# Approximate values from a learned model for possibly hypothetical materials (not simulated directly)

Formula	Method	Remark	Valence offset (film less substrate) [eV]
R-3m SrCN2(01-12) on R-3m AgInO2(01-12)	ML-r2SCAN+rVV10 with HSE06 band edges	-	-0.06
orthorhombic Cs2S3 (010)/half-Heusler YPtSb (110) heterojunction	ML-r2SCAN+rVV10 with HSE06 band edges	-	-2.12
matlockite-type CaHBr (001)/tetragonal Ba2PbO4 (001) heterojunction	ML-r2SCAN+rVV10 with HSE06 band edges	-	-2.21
F-43m YNiBi(110) on Pa-3 MgSe2(100)	ML-r2SCAN+rVV10 with HSE06 band edges	-	1.51
Fd-3m ZnGa2O4(111) on I41/amd NbBO4(110)	ML-r2SCAN+rVV10 with HSE06 band edges	-	1.80
tetragonal InGaAs2 (001) [zincblende (100)]/cubic PtP2 (100) heterojunction	ML-r2SCAN+rVV10 with HSE06 band edges	-	0.24
h-YInO3 (10-10)/trigonal SnS2 (0001) heterojunction	ML-r2SCAN+rVV10 with HSE06 band edges	-	0.81
cubic PbSe (100)/tetragonal PdSe (001) heterojunction	ML-r2SCAN+rVV10 with HSE06 band edges	-	0.52
trigonal InSiTe3 (0001)/hexagonal InN (10-10) heterojunction	ML-r2SCAN+rVV10 with HSE06 band edges	-	0.61
Fm-3m NaI(100) on Fd-3m Sn(100), fit 4	ML-r2SCAN+rVV10 with HSE06 band edges	-	-2.48
hexagonal WS2 (0001)/tetragonal AgGaSe2 (101) heterojunction	ML-r2SCAN+rVV10 with HSE06 band edges	-	0.26
orthorhombic CaZrO3 (100)/tetragonal MgF2 (100) heterojunction, coincidence cell 3	ML-r2SCAN+rVV10 with HSE06 band edges	-	2.84
B1 CdO (100)/α-B6O (01-12) heterojunction	ML-r2SCAN+rVV10 with HSE06 band edges	-	-1.08
hexagonal BaAgSb (10-12)/cubic Ge (110) heterojunction	ML-r2SCAN+rVV10 with HSE06 band edges	-	0.02
cubic TiPtGe (100)/hexagonal Si3N4 (10-10) heterojunction	ML-r2SCAN+rVV10 with HSE06 band edges	-	1.87
cubic ZnGa2O4 (100)/GdSF (10-14) (P6_3/mmc) heterojunction, coincidence cell 2	ML-r2SCAN+rVV10 with HSE06 band edges	4f levels left out	-1.73
tetragonal Cu2WS4 (001)/orthorhombic AlTaO4 (001) heterojunction, coincidence cell 2	ML-r2SCAN+rVV10 with HSE06 band edges	-	2.38
rhombohedral InGaZnO4 (11-20)/monoclinic Ga2O3 (100) heterojunction	ML-r2SCAN+rVV10 with HSE06 band edges	-	0.78
cubic Xe (100)/tetragonal La2Pd2O5 (110) heterojunction	ML-r2SCAN+rVV10 with HSE06 band edges	-	-3.60
rhombohedral KLaS2 (0001)/tetragonal LaOF (101) heterojunction	ML-r2SCAN+rVV10 with HSE06 band edges	-	2.83
P-4m2 CdZnTe2(100) [zincblende (110)] on Fd-3m Si(110)	ML-r2SCAN+rVV10 with HSE06 band edges	-	-0.49
Imma Ca3GeO(110) on F-43m ZnTe(100)	ML-r2SCAN+rVV10 with HSE06 band edges	-	1.42
Fm-3m Li2Se(110) on F-43m GaAs(111)A, fit 2	ML-r2SCAN+rVV10 with HSE06 band edges	-	-1.62
hexagonal WS2 (0001)/cubic SnTe (100) heterojunction	ML-r2SCAN+rVV10 with HSE06 band edges	-	-1.17
cubic ZnTe (100)/cubic Ge (111) heterojunction, coincidence cell 2	ML-r2SCAN+rVV10 with HSE06 band edges	-	-0.86
cubic CsBr (100)/tetragonal WO3 (001) heterojunction	ML-r2SCAN+rVV10 with HSE06 band edges	-	1.39
Pnma GdAlO3(100) on Fm-3m CaF2(110)	ML-r2SCAN+rVV10 with HSE06 band edges	4f levels left out	2.62
cubic GeTe (100)/tetragonal CuGaSe2 (110) heterojunction	ML-r2SCAN+rVV10 with HSE06 band edges	-	0.74
MgZnTe2 (100) (P-4m2) [zincblende (110)]/MgAgAs-type HoAuSn (110) heterojunction	ML-r2SCAN+rVV10 with HSE06 band edges	4f levels left out	-1.67
P-3m1 Ge2As2Te5(0001) on R-3m B6O(01-12)	ML-r2SCAN+rVV10 with HSE06 band edges	-	1.32
trigonal Pr2O2S (0001)/monoclinic LuNbO4 (110) heterojunction	ML-r2SCAN+rVV10 with HSE06 band edges	4f levels left out	1.21
trigonal La2O3 (01-11)/cubic antiperovskite Sr3BiN (100) heterojunction	ML-r2SCAN+rVV10 with HSE06 band edges	-	-3.70